Output of a DFT surrogate for real and hypothetical materials (not calculations):

| formula | theory | remark | Young's modulus E [GPa] |
|---|---|---|---|
| glassy indium boron germanium oxide (In₀.₇₇B₀.₁₅Ge₀.₀₈O₁.₅₄) | ML-r2SCAN+rVV10 | a learned potential made the glass | 100 |